ML-r²SCAN with HSE06 band edges predicts that the ZrW$_{2}$–4H-SiC(0001) interface (remark: this method failed a lab check) has an electron barrier of 1.11 eV.
ML-r²SCAN with HSE06 band edges gives the FeCo$_{2}$Si–SiGe(110) interface (remark: this method failed a lab check) an electron barrier of 0.65 eV.
ML-r²SCAN with HSE06 band edges predicts that the Ca$_{3}$Au–Si(111) interface (remark: this method failed a lab check) has an electron barrier of 0.40 eV.
ML-r²SCAN with HSE06 band edges gives the ZrAs–AlGaN$_{2}$(0001) interface (remark: this method failed a lab check) an electron barrier of 1.55 eV.
ML-r²SCAN with HSE06 band edges predicts that the PdPb$_{2}$–ZnO(10$\bar{1}$0) interface (remark: this method failed a lab check) has an electron barrier of 0.01 eV.
ML-r²SCAN with HSE06 band edges predicts that the Fe$_{3}$Ge–AlGaN$_{2}$(0001) interface (remark: this method failed a lab check) has an electron barrier of 1.86 eV.
ML-r²SCAN with HSE06 band edges gives the NbIr–Ga$_{2}$AsSb(001) interface (remark: this method failed a lab check) an electron barrier of 0.10 eV.
ML-r²SCAN with HSE06 band edges predicts that VIr3 on CdS(000-1) (remark: this method failed a lab check) has an electron barrier of 0.51 eV.
ML-r²SCAN with HSE06 band edges gives Sr5Si3 on InGaP2(110) (remark: this method failed a lab check) an electron barrier of 0.82 eV.
ML-r²SCAN with HSE06 band edges gives Sc3In on AlGaN2(0001) (remark: this method failed a lab check) an electron barrier of 1.39 eV.
ML-r²SCAN with HSE06 band edges gives the V$_{2}$C–ZnO(000$\bar{1}$) interface (remark: this method failed a lab check) an electron barrier of 0.06 eV.
ML-r²SCAN with HSE06 band edges gives the NiSb$_{2}$–GaN(000$\bar{1}$) interface (remark: this method failed a lab check) an electron barrier of 1.23 eV.
ML-r²SCAN with HSE06 band edges predicts that the NbRh–AlGaN$_{2}$(0001) interface (remark: this method failed a lab check) has an electron barrier of 1.55 eV.
ML-r²SCAN with HSE06 band edges gives the YAs–GaN(0001) interface (remark: this method failed a lab check) an electron barrier of 0.85 eV.
ML-r²SCAN with HSE06 band edges gives the IrGe–diamond(110) interface (remark: this method failed a lab check) an electron barrier of 4.48 eV.
ML-r²SCAN with HSE06 band edges gives IrO2 on 4H-SiC(000-1) (remark: this method failed a lab check) an electron barrier of 2.00 eV.
ML-r²SCAN with HSE06 band edges predicts that the InP$_{3}$–InP(100) interface (remark: this method failed a lab check) has an electron barrier of 0.36 eV.
ML-r²SCAN with HSE06 band edges predicts that the ZrRu$_{2}$–SiGe(110) interface (remark: this method failed a lab check) has an electron barrier of 0.58 eV.
ML-r²SCAN with HSE06 band edges predicts that the NbB$_{2}$–Si(110) interface (remark: this method failed a lab check) has an electron barrier of 0.45 eV.
ML-r²SCAN with HSE06 band edges predicts that the YCu$_{5}$–4H-SiC(0001) interface (remark: this method failed a lab check) has an electron barrier of 1.40 eV.
ML-r²SCAN with HSE06 band edges predicts that the MoNi$_{4}$–GaN(0001) interface (remark: this method failed a lab check) has an electron barrier of 1.17 eV.
ML-r²SCAN with HSE06 band edges predicts that the MgAg–GaN(0001) interface (remark: this method failed a lab check) has an electron barrier of 1.20 eV.
ML-r²SCAN with HSE06 band edges predicts that the TaNi$_{2}$–GaN(10$\bar{1}$0) interface (remark: this method failed a lab check) has an electron barrier of 0.85 eV.
ML-r²SCAN with HSE06 band edges gives the Tm–β-Ga$_{2}$O$_{3}$(001) interface (remark: this method failed a lab check; 4f levels left out) an electron barrier of -0.05 eV.